Properties predicted by machine learning (not calculations)

ML-r2SCAN run on Hf2RhSn in P-3 finished: interband part of Im ε(ω) at a photon energy of 5 eV = 11.2
ML-r2SCAN run on Y3Ag2Pd in Cmmm finished: interband part of Im ε(ω) at a photon energy of 5 eV = 6.80
ML-r2SCAN run on CuRh2Ga3 in Cmcm finished: interband part of Im ε(ω) at a photon energy of 5 eV = 9.4
ML-r2SCAN run on GdFe6In6 in P6/mmm finished: interband part of Im ε(ω) at a photon energy of 5 eV = 8.29
ML-r²SCAN+rVV10 run on PuIn3Te4 in R-3m finished: interband part of Im ε(ω) at a photon energy of 5 eV = 8.38
ML-r2SCAN run on Fe2NiAuSe2 in R3m finished: interband part of Im ε(ω) at a photon energy of 5 eV = 6.76
ML-r2SCAN run on Ti4Al2Mg3 in C2/m finished: interband part of Im ε(ω) at a photon energy of 5 eV = 7.20
ML-r²SCAN+rVV10 run on Na3AmBi2 in P-3m1 finished: interband part of Im ε(ω) at a photon energy of 5 eV = 6.87
ML-r2SCAN run on Sc4C3Co in P4/mmm finished: interband part of Im ε(ω) at a photon energy of 5 eV = 7.57
ML-r2SCAN run on MgRh4Ge2Sn in P4/mmm finished: interband part of Im ε(ω) at a photon energy of 5 eV = 7.76
ML-r2SCAN run on Ba6Ag2Zn in Fmmm finished: interband part of Im ε(ω) at a photon energy of 5 eV = 2.98
ML-r2SCAN run on SSn3 in R-3m finished: interband part of Im ε(ω) at a photon energy of 5 eV = 5.29
ML-r2SCAN run on CdBiSb in P1 finished: interband part of Im ε(ω) at a photon energy of 5 eV = 3.43
ML-r2SCAN run on Ca2Pd3 in Immm finished: interband part of Im ε(ω) at a photon energy of 5 eV = 5.19
ML-r2SCAN run on Mg3ZrRh2 in Amm2 finished: interband part of Im ε(ω) at a photon energy of 5 eV = 7.17
ML-r2SCAN run on Pd4Ag4Ga in I4/mmm finished: interband part of Im ε(ω) at a photon energy of 5 eV = 4.70
ML-r2SCAN run on PdGeSb in F-43m finished: interband part of Im ε(ω) at a photon energy of 5 eV = 6.90
ML-r2SCAN run on CaTi2Rh3 in P4/mmm finished: interband part of Im ε(ω) at a photon energy of 5 eV = 10.5
ML-r2SCAN run on LaAg2Zn4 in I4/mmm finished: interband part of Im ε(ω) at a photon energy of 5 eV = 5.25
ML-r2SCAN run on TiTa2 in P6_3/mmc finished: interband part of Im ε(ω) at a photon energy of 5 eV = 11.9
ML-r2SCAN run on PdRhBa in P6_3mc finished: interband part of Im ε(ω) at a photon energy of 5 eV = 6.02
ML-r2SCAN run on Sc2AlB6 in P6/mmm finished: interband part of Im ε(ω) at a photon energy of 5 eV = 8.7
ML-r2SCAN run on Nb5Ga2As in I-4m2 finished: interband part of Im ε(ω) at a photon energy of 5 eV = 10.7
ML-r2SCAN run on ScNiZn11 in C2/m finished: interband part of Im ε(ω) at a photon energy of 5 eV = 5.87
ML-r2SCAN run on Sr2MnZnC in P4/mmm finished: interband part of Im ε(ω) at a photon energy of 5 eV = 3.61
ML-r2SCAN run on Ti3ZnO in Cmcm finished: interband part of Im ε(ω) at a photon energy of 5 eV = 7.00
ML-r2SCAN run on Sr2Ca3Y10Mg15 in P4/mmm finished: interband part of Im ε(ω) at a photon energy of 5 eV = 3.69
ML-r2SCAN run on VCu6NiRh in P4/mmm finished: interband part of Im ε(ω) at a photon energy of 5 eV = 6.13
ML-r2SCAN run on TaCrGa in Imma finished: interband part of Im ε(ω) at a photon energy of 5 eV = 10.8
ML-r2SCAN run on Ir12Sn in I4/mmm finished: interband part of Im ε(ω) at a photon energy of 5 eV = 7.46
ML-r2SCAN run on TiZr5Zn2 in P2_12_12 finished: interband part of Im ε(ω) at a photon energy of 5 eV = 6.80
ML-r2SCAN run on ZrPd6Sn in P4/mmm finished: interband part of Im ε(ω) at a photon energy of 5 eV = 7.59